# ML estimates for possibly hypothetical materials (not first-principles results)

ML-r²SCAN run on interface between crystalline TaZrN₂ and HfO₂ (remark: a learned potential made the glass) finished: unrelaxed work of separation = 1.23 J/m²